These calculated values have been blurred a little, so none is exact.

For the O_N-F_O associate in sinoite (N2OSi2), the transition level (2-/0) below Ec at the approximate hybrid DFT (HSE06) level of theory is about 1.7 eV.
The short answer is that the approximate hybrid DFT (HSE06) transition level (1+/4+) below Ec for the V_O-N_O associate in monoclinic O2Zr (P2_1/c) is 3.7 eV.
Q: What is the approximate hybrid DFT (HSE06) transition level (2-/0) below Ec for C on N's site next to O on N's site in wurtzite AlN (P63mc)? A: about 0.4 eV.
The double acceptor level (2-/1-) below Ec obtained with approximate hybrid DFT (HSE06) for Zn on Al's site next to Zn on Al's site in α-Al2O3 (R-3c) is about 6.88 eV.
The predicted triple acceptor level (3-/2-) below Ec for the V_O-Hf_Al associate in alpha-Al2O3 (R-3c), using approximate hybrid DFT (HSE06), is about 0.3 eV.
The table lists the approximate hybrid DFT (HSE06) donor level (0/1+) below Ec for the V_O-Zn_Sn associate in rutile O2Sn as about 2.4 eV.
The approximate hybrid DFT (HSE06) number for the double acceptor level (2-/1-) below Ec of the V_Mg-Na_Mg associate in MgO (Fm-3m) is 5.38 eV.
Our approximate hybrid DFT (HSE06) estimate of the transition level (2-/0) below Ec for the La_Hf-F_O associate in HfO2 (Pca2_1) is about 0.30 eV.
We report the approximate hybrid DFT (HSE06) transition level (3-/0) below Ec for the H_i-V_Si associate in HfO4Si (I4_1/amd) (remark: the host may rearrange around v_Si–H_i(0)) as about 4.96 eV.
When Al on In's site next to N on O's site in bixbyite In2O3 (Ia-3) is treated with approximate hybrid DFT (HSE06), the donor level (0/1+) below Ec is 1.06 eV.
The transition level (3+/5+) below Ec that approximate hybrid DFT (HSE06) assigns to the N_O-Li_Ga associate in beta-Ga2O3 (remark: Li_Ga–N_O(+5) has rearranged away from the named sites; the host may rearrange around Li_Ga–N_O(+5); Li_Ga–N_O(+5) may not be converged) is 3.49 eV.
Turning to the P_Si-Ge_Si associate in beta-N4Si3 (P6_3/m) (remark: Ge_Si–P_Si(-3) has rearranged away from the named sites; some electrons of Ge_Si–P_Si(-3) may be the host's own; Ge_Si–P_Si(-5) has rearranged away from the named sites; some electrons of Ge_Si–P_Si(-5) may be the host's own; Ge_Si–P_Si(-5) may not be converged), the approximate hybrid DFT (HSE06) transition level (5-/3-) below Ec amounts to 0.4 eV.
When the S_Ge-P_Ge associate in diamond-cubic Ge (remark: at or just beyond a band edge in HSE06) is treated with approximate hybrid DFT (HSE06), the transition level (1-/1+) below Ec is about -0.17 eV.
Approximate hybrid DFT (HSE06) puts the donor level (0/1+) below Ec for the point defect C_N in wurtzite AlN (P6_3mc) at about 4.98 eV.
Within the approximate hybrid DFT (HSE06) approximation, the transition level (2-/0) below Ec for Ge on Zr's site next to Hf on Zr's site in monoclinic ZrO2 (P21/c) takes the value about 1.39 eV.
This section concerns Al on Y's site next to Hf on Y's site in cubic Y2O3 (Ia-3), whose double donor level (1+/2+) below Ec in approximate hybrid DFT (HSE06) is about 4.72 eV.
We consider the Zr_Hf-Mg_Hf associate in m-HfO2, for which the approximate hybrid DFT (HSE06) transition level (2-/0) below Ec is about 4.7 eV.
